Estimates for ideal, clean interfaces

formula & theory & remark & ideal work of separation [J m-2] \\
\hline
cubic V3Ge(110)/rhombohedral AlF3(10-14) & ML-estimated r2SCAN+rVV10 & this method failed a lab check: work of separation & 1.11 \\
orthorhombic HfSi2(010)/tetragonal YSi2(001) & ML-estimated r2SCAN+rVV10 & - & 3.01 \\
interface between Y(0001) and Si2N2O(110) (sinoite type) & ML-estimated r2SCAN+rVV10 & this method failed its lab check & 2.77 \\
P4/nmm SmSF(001) on Fm-3m CaO(100) & ML-estimated r2SCAN+rVV10 & - & 0.54 \\
interface between Al(111) and TaN(10−11) (ε-TaN structure) & ML-estimated r2SCAN+rVV10 & this method has passed no lab check, and failed one on pairs that react & 2.51 \\
hexagonal Nb2GaC(0001)/cubic PrPt2(100) & ML-estimated r2SCAN+rVV10 & - & 3.96 \\
Pm-3m ScAl3(100) on Fm-3m NiSi2(110) & ML-estimated r2SCAN+rVV10 & - & 2.32 \\
orthorhombic Sr2GeSe4(100)/orthorhombic Ag2O3(010) & ML-estimated r2SCAN+rVV10 & - & 1.69 \\
orthorhombic CuSe2(101)/cubic PaAs(100) & ML-estimated r2SCAN+rVV10 & - & 2.38 \\
hexagonal TaS2(0001)/cubic CuS2(100) & ML-estimated r2SCAN+rVV10 & - & 0.35 \\
trigonal Te(10-10)/SiC(110) [F-43m] & ML-estimated r2SCAN+rVV10 & - & 1.32 \\
cubic SrTiO3(110)/cubic PbTe(100) & ML-estimated r2SCAN+rVV10 & - & 0.57 \\